Estimates from a network trained on simulations for known or invented materials (not simulated directly).

Mg3Al4CuIr12 [C2/c] was studied in ML-r²SCAN, where its estimated electronic band gap equals 0.0 eV.